Surrogate-model predictions

Crystal	Space group	Case	Theory	Result
bcc Mo	-	vacancy-mediated I_Mo (V_Mo partner)	ML-estimated r2SCAN	activation energy for migration 1.7 eV
rhombohedral LaAlO₃	-	vanadium interstitial migration, charge state +3	estimated HSE06 hybrid DFT	migration barrier 2.15 eV
ZrO2	P42/nmc	C_O-V_O pair [-2], tetragonal	surrogate r2SCAN	migration barrier 3.51 eV
ZnO	-	Se(i)^+1, wurtzite	ML-HSE06	energy barrier for diffusion (excluding formation) 0.81 eV
In0.5Ga0.5As, with In and Ga in alternate (001) planes (the real alloy is mostly random)	-	Al_i [+1]	ML-estimated r2SCAN	long-range migration barrier 0.97 eV
Ir	-	Ir-site In with an adjacent Ir vacancy, fcc	ML-estimated r2SCAN	kinetic barrier to long-range diffusion 2.65 eV
CaF2	Fm-3m	Pd interstitial with charge 0, fluorite-type	surrogate r2SCAN	migration enthalpy 0.8 eV
HfZrO4	-	interstitial N atoms, q = -1, ordered ferroelectric	estimated r2SCAN	long-range migration barrier 0.84 eV
La2O3	P-3m1	interstitial Te in charge state +2, hexagonal	ML-r2SCAN	energy barrier for diffusion (excluding formation) 1.21 eV
YF3	Pnma	As_F–V_F complex, q = -1, orthorhombic	ML-predicted r2SCAN	energy barrier for diffusion (excluding formation) 1.54 eV
polar orthorhombic HfO2	-	P on the O site paired with a O vacancy in charge state -1	ML-r2SCAN	energy barrier for diffusion (excluding formation) 2.82 eV
GaSb	F-43m	vacancy-assisted Na on Ga sites (with V_Ga) in charge state +1, zinc-blende	ML-r2SCAN	hopping barrier for long-range diffusion 1.64 eV
CdTe	F-43m	W migration by the interstitial mechanism, zinc-blende, charge +1	surrogate r2SCAN	migration barrier 0.87 eV
MgO	Fm-3m	vacancy-mediated Y diffusion, rock-salt, on Mg's site, paired with a vacancy of Mg, charge -1	surrogate HSE06	migration barrier 2.83 eV
HfSiO4	-	0 state of interstitial Ta atoms, zircon-type	ML-predicted r2SCAN	hopping barrier for long-range diffusion 0.72 eV
silicon	-	vacancy-mediated Cd_Si (V_Si partner) carrying total charge +1	surrogate r2SCAN	hopping barrier for long-range diffusion 1.64 eV